ML-r2SCAN, quasi-harmonic to first order predicts that Sr<sub>2</sub>TiO<sub>4</sub> (distrontium titanate) in #14 has a mean linear thermal expansion at 300 K by r2SCAN of 11 10⁻⁶/K. ML-r²SCAN gives Be<sub>8</sub>O<sub>7</sub>Te in #216 a mean linear thermal expansion at 300 K of 6 ppm/K. ML-r2SCAN, quasi-harmonic to first order predicts that N<sub>2</sub>ZnZr in #141 has a mean linear thermal expansion at 300 K by r2SCAN of 11 10⁻⁶/K. ML-r2SCAN, quasi-harmonic to first order predicts that CCo<sub>8</sub>La<sub>7</sub>MnN<sub>28</sub> in #43 has a mean linear thermal expansion at 300 K by r2SCAN of 9 10⁻⁶/K. ML-r2SCAN, quasi-harmonic to first order gives CuV<sub>2</sub>O<sub>6</sub> (copper(II) metavanadate) in #14 a mean linear thermal expansion at 300 K by r2SCAN of 10 10⁻⁶/K. ML-r²SCAN gives VB<sub>2</sub> (vanadium diboride) in #191 a mean linear thermal expansion at 300 K of 6 ppm/K. ML-r2SCAN, quasi-harmonic to first order predicts that Li3Ta3Mo4B20 in Imm2 has a mean linear thermal expansion at 300 K by r2SCAN of 6 10⁻⁶/K. ML-r2SCAN, quasi-harmonic to first order predicts that FeV<sub>8</sub> in #139 has a mean linear thermal expansion at 300 K by r2SCAN of 8 10⁻⁶/K. ML-r2SCAN, quasi-harmonic to first order predicts that GaMo<sub>3</sub> in #223 has a mean linear thermal expansion at 300 K by r2SCAN of 6 10⁻⁶/K. ML-r2SCAN, quasi-harmonic to first order predicts that Ag6SbO6 in P-31c has a mean linear thermal expansion at 300 K by r2SCAN of 11 10⁻⁶/K. ML-r2SCAN, quasi-harmonic to first order gives Nb<sub>2</sub>Ni<sub>4</sub>O<sub>9</sub> in #151 a mean linear thermal expansion at 300 K by r2SCAN of 7 10⁻⁶/K. ML-r2SCAN+U gives O<sub>6</sub>VW<sub>2</sub> in #136 a mean linear thermal expansion at 300 K of 4 ppm/K. ML-r2SCAN, quasi-harmonic to first order predicts that Ge<sub>9</sub>O<sub>32</sub>Si<sub>3</sub>Zr<sub>4</sub> in #8 has a mean linear thermal expansion at 300 K by r2SCAN of 3 10⁻⁶/K. ML-r²SCAN gives Ge<sub>2</sub>SnYb<sub>2</sub> in #127 a mean linear thermal expansion at 300 K of 16 ppm/K. ML-r2SCAN+rVV10, quasi-harmonic to first order predicts that BeSeO<sub>4</sub> (beryllium selenate) in #82 has a mean linear thermal expansion at 300 K by r2SCAN of 12 10⁻⁶/K. ML-r²SCAN predicts that NO<sub>3</sub>Ta<sub>3</sub>Te in #146 has a mean linear thermal expansion at 300 K of 5 ppm/K. ML-r2SCAN, quasi-harmonic to first order gives MgIr3 in I4/mmm a mean linear thermal expansion at 300 K by r2SCAN of 8 10⁻⁶/K. ML-r2SCAN+rVV10 gives As<sub>4</sub>BiGa<sub>3</sub> in #215 a mean linear thermal expansion at 300 K of 7 ppm/K. ML-r2SCAN+rVV10, quasi-harmonic to first order predicts that ZnAg7Te6Au in R-3 has a mean linear thermal expansion at 300 K by r2SCAN of 19 10⁻⁶/K. ML-r2SCAN, quasi-harmonic to first order predicts that MgPd<sub>2</sub>V<sub>2</sub> in #139 has a mean linear thermal expansion at 300 K by r2SCAN of 13 10⁻⁶/K. ML-r²SCAN predicts that Pt<sub>7</sub>Rh<sub>4</sub>W in #2 has a mean linear thermal expansion at 300 K of 9 ppm/K. ML-r2SCAN, quasi-harmonic to first order predicts that Ir<sub>2</sub>O<sub>11</sub>Rh<sub>2</sub>Tl<sub>2</sub> in #189 has a mean linear thermal expansion at 300 K by r2SCAN of 7 10⁻⁶/K. ML-r2SCAN, quasi-harmonic to first order predicts that PmPd4Cd in F-43m has a mean linear thermal expansion at 300 K by r2SCAN of 13 10⁻⁶/K. ML-r²SCAN predicts that Sc2TiO5 in Pnma has a mean linear thermal expansion at 300 K of 8 ppm/K. ML-r²SCAN gives AsAu<sub>7</sub>Ir<sub>14</sub>Re<sub>2</sub> in #72 a mean linear thermal expansion at 300 K of 9 ppm/K. ML-r2SCAN, quasi-harmonic to first order gives GaN<sub>5</sub>SrZn<sub>5</sub> in #19 a mean linear thermal expansion at 300 K by r2SCAN of 10 10⁻⁶/K. ML-r2SCAN, quasi-harmonic to first order predicts that Co2Ni2Si in P-3m1 has a mean linear thermal expansion at 300 K by r2SCAN of 11 10⁻⁶/K. ML-r2SCAN, quasi-harmonic to first order gives Cr<sub>3</sub>GaMg<sub>2</sub>Se<sub>8</sub> in #166 a mean linear thermal expansion at 300 K by r2SCAN of 8 10⁻⁶/K. ML-r2SCAN, quasi-harmonic to first order gives ordered Ge<sub>0.25</sub>Si<sub>0.75</sub>C in #115 a mean linear thermal expansion at 300 K by r2SCAN of 2 10⁻⁶/K. ML-r²SCAN gives AgSb3 in I4/mmm a mean linear thermal expansion at 300 K of 20 ppm/K. ML-r2SCAN, quasi-harmonic to first order gives Fe<sub>2</sub>ZnZr<sub>6</sub> in #71 a mean linear thermal expansion at 300 K by r2SCAN of 9 10⁻⁶/K. ML-r2SCAN, quasi-harmonic to first order predicts that BaGe5 in Imma has a mean linear thermal expansion at 300 K by r2SCAN of 18 10⁻⁶/K.